Surrogate-model predictions

With estimated DFT-HSE06, we obtain for the vacancy-Co pair (Vac(O)–Coᵢ) in rutile (TiO₂) a binding energy E_b (positive means attraction) for Fermi level at the host's own trapped hole's level of 0.21 eV.
With ML-predicted DFT-HSE06, we obtain for the Be-Ni pair (Beᵢ–Niᵢ) in baddeleyite (ZrO₂) a binding energy E_b (positive means attraction) for (Beᵢ-Niᵢ)⁰ from Beᵢ⁰ + Niᵢ⁰ of 0.54 eV.